## ordered PbSe0.5S0.5 (space group R-3m, rhombohedral), Se vacancy
ML-DD-RSH-CAM results
remark: further charges may be stable
E(+/0) - E_VBM: 0.61 eV

## ordered GaAs0.5P0.5 (space group R3m, rhombohedral), Ga-site Cr
ML-r2SCAN with HSE06 band edges results
remark: further charges may be stable
E(+/0) - E_VBM: 0.31 eV

## ordered Mg0.5Cd0.5Te (space group I-42d, tetragonal), Mg-site Al
ML-r2SCAN+rVV10 with HSE06 band edges results
remark: further charges may be stable
E(+/0) - E_VBM: 2.42 eV

## NbLaNaKO5 (space group P4/nmm, tetragonal), La-site Zr
ML-r2SCAN with HSE06 band edges results
remark: further charges may be stable
E(+/0) - E_VBM: 4.40 eV

## SrCa(O2)2 (space group C2), Sr on Ca's site
ML-HSE06 results
remark: further charges may be stable
E(+/0) - E_VBM: 0.61 eV

## ZnNi4O5 (space group C2/m, monoclinic), O vacancy
ML-r2SCAN with HSE06 band edges results
remark: further charges may be stable
E(+/0) - E_VBM: 1.96 eV

## TiSiO4 (space group F-43m, cubic), interstitial Li atom
ML-r2SCAN with HSE06 band edges results
remark: further charges may be stable
E(+/0) - E_VBM: 4.55 eV

## BiMgBa2Sb (space group Cmc21, orthorhombic), Sb-site Se
ML-r2SCAN+rVV10 with HSE06 band edges results
remark: further charges may be stable
E(+/0) - E_VBM: 1.12 eV